# Surrogate-model predictions

With ML-HSE06, we obtain for Sr2NiHfS5 (Cmc21) a clamped-ion dielectric permittivity ε(∞) of 6.02.
With ML-HSE06, we obtain for Li4Tl10Co3F25 (P312) an estimated bandgap energy of 3.72 eV.
With ML-HSE06, we obtain for a (1 1 0)-oriented surface of Sr2CoPaO6 (Fm-3m) (from the bulk band edges) an IP of 7.06 eV.
Calculations on an Al (111)/LiRhO2 (0001) stack with ML-r2SCAN+rVV10 with HSE06 band edges (remark: this method failed a lab check) yield a barrier height ΦBn of 1.86 eV.
Calculations on RbBrCl (I4/mmm) with ML-r2SCAN+rVV10 yield a CBM effective mass of 1.47 m_e.
Calculations on Ag5Zn2Ge (Immm) with ML-r2SCAN yield a formation energy per atom of 0.08 eV per atom.
Calculations on In0.25Ga0.75As0.125P0.875/MgSe on InP(001) with ML-HSE06 + SOC (remark: this method failed a lab check) yield a barrier height for holes going from In0.25Ga0.75As0.125P0.875 to MgSe of 1.63 eV.
Calculations on K2Ni(H2P2O7)2·2H2O (P-1) with ML-r2SCAN+U yield a modulus of rigidity of 14.7 GPa.
With ML-r2SCAN+rVV10 with HSE06 band edges, we obtain for MoO3 (100)/PbTi3O7 (001) a barrier height for holes going from MoO3 to PbTi3O7 of -2.31 eV.
Calculations on KNa3BiRuO12 (Fdd2) with ML-r2SCAN yield an estimated bandgap energy of 0.69 eV.
Calculations on GaSb/AlP0.25Sb0.75 on GaP(001) with ML-HSE06 + SOC (remark: this method failed a lab check) yield a barrier height for holes going from GaSb to AlP0.25Sb0.75 of 0.76 eV.
With ML-r2SCAN+rVV10, we obtain for Au (001) on a Ca-terminated CaZrO3 (010) substrate (remark: this method failed a lab check) an ideal work of separation (W_sep) of 0.93 J m⁻².
Calculations on Ni3Se2O8(TeO3) (C2/m) with ML-r2SCAN yield a formation energy per atom of -1.00 eV per atom.
Calculations on a neutral Ag vacancy in AgScSSe (I212121) (Ag-rich) with ML-r2SCAN+rVV10 yield a defect formation enthalpy ΔHf of 0.51 eV.
With ML-r2SCAN, we obtain for MgSn4P4O19 (Cmc21) (remark: without LO-TO splitting) a top zone-centre optical mode of 1203 1/cm.
Calculations on the (010) surface of ZnSe (Cmcm) with ML-RPBE yield a RPBE-calculated oxygen adsorption energy ΔE_O* of 2.05 eV.